Learned estimates of DFT results for materials that may not exist (not first-principles results).

Within ML-r2SCAN meta-GGA, orthorhombic Cu7Al2Sb2 (space group Imm2) is found to have an atomisation energy per atom of 3.62 eV per atom.
YAlNiO4 (space group Fd-3m) was studied in ML-r2SCAN meta-GGA, where its atomisation energy per atom equals 6.21 eV per atom.
Within ML-r2SCAN meta-GGA, trigonal Ag2In3 (space group P-3m1) is found to have an atomisation energy per atom of 2.59 eV per atom.
Within ML-r2SCAN+rVV10, hexagonal La7In6Co8Bi3Sb8 (space group P-6m2) is found to have an atomisation energy per atom of 4.18 eV per atom.
Within ML-r2SCAN meta-GGA, hexagonal Fe5P2 (space group P63cm) is found to have an atomisation energy per atom of 4.61 eV per atom.
Within ML-r2SCAN meta-GGA, Heusler UNi2Sn is found to have an atomisation energy per atom of 4.81 eV per atom.
orthorhombic La2AgInSe5 (space group Cmc21) was studied in ML-r2SCAN+rVV10, where its atomisation energy per atom equals 4.58 eV per atom.
orthorhombic BaCd7SbPb3Cl19 (space group Pnma) was studied in ML-r2SCAN meta-GGA, where its atomisation energy per atom equals 2.86 eV per atom.
cubic U4Os7Co6 (space group Im-3m) was studied in ML-r2SCAN meta-GGA, where its atomisation energy per atom equals 6.37 eV per atom.
Within ML-r2SCAN meta-GGA, cubic Si3As2H6 (space group I213) is found to have an atomisation energy per atom of 3.13 eV per atom.
Within ML-r2SCAN meta-GGA, CoTi2Se2 (space group Ibam) is found to have an atomisation energy per atom of 4.71 eV per atom.
orthorhombic Ir2PdAl8 (space group Immm) was studied in ML-r2SCAN meta-GGA, where its atomisation energy per atom equals 4.91 eV per atom.